formula  symmetry  theory  remark  result
Ge3Pd4  Immm  ML-r2SCAN  -  C11 194 GPa
MnScO3  P21/c  ML-r2SCAN+U and PBEsol+U  -  index of refraction (n) 2.66
Cu2NiWS6  P21  ML-r2SCAN+rVV10  -  N(EF) with SOC 0.182 per eV per atom
amorphous Cu62Y38 oxynitride with 35% N  -  ML-r2SCAN+rVV10  a learned potential made the glass  average bond length d_avg 2.260 Å
RuZr3Ba24O31S  Cm  ML-r2SCAN shifted to the HSE06 gap  -  direct absorption edge (α = 1 μm⁻¹) 3.03 eV
Ba2ZnSe3  Pnma  ML-r2SCAN+SOC  -  conduction-band spin splitting 0.0 meV
FrCoScBr6  C2  ML-r2SCAN+U+rVV10  -  splitting between the top valence band and the next same-spin band 0.022 eV
Ag2Zn4Ca7Ge10  Pc  ML-r2SCAN  -  theoretical density 5.02 g cm⁻³